Estimates for ideal, clean interfaces

Crystal, Functional, Work of separation [J/m²]
SrAl4O7(001) covered by In4Te3(010), ML-r2SCAN+rVV10, 0.57